| Crystal | Space group | Method | Piezoelectric coefficient d33 maximized over crystal orientation [pC/N] |
|---|---|---|---|
| Li2CaZrF8 | I-4, No. 82 | ML-DFT-r2SCAN | 1 |
| nickel metavanadate | Pmn21, No. 31 | ML-r²SCAN+U and HSE06 | 7 |
| InGa3Se4 | P63mc, No. 186 | ML-r²SCAN+rVV10 and r²SCAN | 1 |
| Li2EuSiO4 | P3121, No. 152 | ML-PBEsol+U | 1 |
| Zn2Si2AsP3 | C2, No. 5 | ML-DFT-r2SCAN | 1 |
| LaIrSbO6 | P312 | ML-PBEsol+U | 3 |
| AgMg2GaS4 | I-42m, No. 121 | ML-DFT-r2SCAN | 5 |
| Zn3Se2O | P3m1, No. 156 | ML-r²SCAN+rVV10 and r²SCAN | 4 |
| cadmium aluminum selenide | I-4, No. 82 | ML-r²SCAN+rVV10 and r²SCAN | 4 |
| Ag2CdSiSeS3 | Cm, No. 8 | ML-DFT-r2SCAN | 8 |
| Rb4K2Zr2Se2BrClF8 | P4mm | ML-DFT-r2SCAN | 3 |